Machine-learning estimates, not calculations

| formula | method | remark | result |
|---|---|---|---|
| Cu(100) [Fm$\bar{3}$m]/InSb(100) [F$\bar{4}$3m] stack | ML-estimated r2SCAN+rVV10 | this method failed a lab check: work of separation | work per unit area to separate the interface into two free surfaces 1.76 J m⁻² |
| Tl(10$\bar{1}$1) [P6$_3$/mmc]/Ti$_2$AlN(0001) [P6$_3$/mmc] stack | ML-estimated r2SCAN+rVV10 | - | work per unit area to separate the interface into two free surfaces 2.47 J m⁻² |
| TaO$_2$(100) [P4$_2$/mnm]/CuInS$_2$(103) [I$\bar{4}$2d] stack | ML-estimated r2SCAN+rVV10 | this method failed a lab check: work of separation | work per unit area to separate the interface into two free surfaces 1.09 J m⁻² |
| Y$_2$C$_3$(110) [I$\bar{4}$3d]/SrZrO$_3$(001) [Pnma] stack | ML-estimated r2SCAN+rVV10 | this method failed a lab check: work of separation | work per unit area to separate the interface into two free surfaces 1.83 J m⁻² |
| ZrB$_2$(10$\bar{1}$1) [P6/mmm]/PaIr$_3$(100) [Pm$\bar{3}$m] stack | ML-estimated r2SCAN+rVV10 | - | work per unit area to separate the interface into two free surfaces 4.95 J m⁻² |
| Hf(0001) [P6$_3$/mmc]/Ba$_2$OTe(001) [P4/nmm] stack | ML-estimated r2SCAN+rVV10 | this method failed a lab check: work of separation | work per unit area to separate the interface into two free surfaces 0.92 J m⁻² |
| La(111)/YTaO$_4$($\bar{1}$11) stack | ML-estimated r2SCAN+rVV10 | this method failed a lab check: a work of adhesion's change between two substrates | reversible work per unit area to separate the interface into two free surfaces 1.38 J m⁻² |
| TiW(100) [Fd$\bar{3}$m] [bcc (100)]/Mo$_5$Ge$_3$(110) [I4/mcm] stack | ML-estimated r2SCAN+rVV10 | - | work per unit area to separate the interface into two free surfaces 4.21 J m⁻² |
| TiN(100) [Fm$\bar{3}$m]/PtCoO$_2$(0001) [R$\bar{3}$m] stack | ML-estimated r2SCAN+rVV10 | - | work per unit area to separate the interface into two free surfaces 3.91 J m⁻² |
| ZrB$_2$(10$\bar{1}$1) [P6/mmm]/VIr$_3$(111) [Pm$\bar{3}$m] stack | ML-estimated r2SCAN+rVV10 | - | work per unit area to separate the interface into two free surfaces 4.79 J m⁻² |
| Ti$_2$N(110) [P4$_2$/mnm]/Ni$_3$Se$_2$(10$\bar{1}$1) [R32] stack | ML-estimated r2SCAN+rVV10 | - | work per unit area to separate the interface into two free surfaces 3.63 J m⁻² |
| Ag(111) [Fm$\bar{3}$m]/Nb$_2$O$_5$(100) [C2/c] stack | ML-estimated r2SCAN+rVV10 | this method failed a lab check: work of separation | work per unit area to separate the interface into two free surfaces 0.75 J m⁻² |
| FeNi$_3$(111) [Pm$\bar{3}$m]/Er$_2$O$_2$Se(0001) [P$\bar{3}$m1] stack | ML-estimated r2SCAN+rVV10 | this method failed a lab check: work of separation | work per unit area to separate the interface into two free surfaces 1.63 J m⁻² |
| Fe$_2$B(211) [I4/mcm]/YbIn(100) [Pm$\bar{3}$m] stack | ML-estimated r2SCAN+rVV10 | - | work per unit area to separate the interface into two free surfaces 2.5 J m⁻² |
| Pd(001) on Ca-ended CaTiO3(010) (orthorhombic perovskite structure) | ML-estimated r2SCAN+rVV10 | this method failed a lab check: a work of adhesion's change between two substrates | reversible work per unit area to separate the interface into two free surfaces 1.39 J m⁻² |
| Bi(0001)/YB-ended YB$_2$(11$\bar{2}$1) stack | ML-estimated r2SCAN+rVV10 | this method has passed no lab check, and failed one on pairs that react | reversible work per unit area to separate the interface into two free surfaces 0.98 J m⁻² |